Learned estimates of DFT results for possibly hypothetical materials (not simulated directly):

crystal  symmetry  theory  result
Pmmn Cu3Ge(001) on Pnma PtSi(101)  -  ML-r2SCAN+rVV10  ΔΦ (Cu₃Ge relative to PtSi) -0.43 eV
orthorhombic Mg₂SiO₃  Cmc2₁, #36  ML-r2SCAN meta-GGA  transverse speed of sound 4.25 km s⁻¹
monoclinic UScLi₂Te₄  P2/m, #10  ML-r2SCAN+rVV10  DFT+SOC formation energy -1.24 eV atom⁻¹
monoclinic InAgSeS  Cc, #9  ML-r2SCAN meta-GGA  vibrational free energy F_vib at T = 298 K -46 meV/atom